Neural-network predictions for possibly hypothetical materials

We ran ML-r²SCAN+rVV10 on Fddd Sc2Se3(001) on I-42d CuInSe2(110) and found that its shortest interatomic distance across the interface is 2.5 Å.